Surrogate-model predictions

wurtzite GaN, Al replacing a Ga atom next to a Ni atom at an interstitial site
functional: surrogate HSE06
binding energy (positive if they attract) (Fermi level at the conduction band's bottom): 0.05 eV

alpha-SnO [P4/nmm], W_Sn substitutional defect paired with substitutional Hf on the Sn site at nearest-neighbour distance
functional: ML-predicted HSE06
binding energy (positive if they attract) (between neutral defects): 0.09 eV

argutite (GeO2), Be atom at an interstitial site next to a K atom at an interstitial site
functional: ML-estimated HSE06
energy released by the reaction Be_i(+2) + K_i(+1) + 2 e⁻ → Be_i–K_i(+1): 0.03 eV

zinc-blende ZnTe, one Cl atom in an interstitial position and the F_i defect side by side
functional: estimated HSE06
pair binding energy (Cl_i(-1) + F_i(-1) → Cl_i–F_i(-2)): -0.07 eV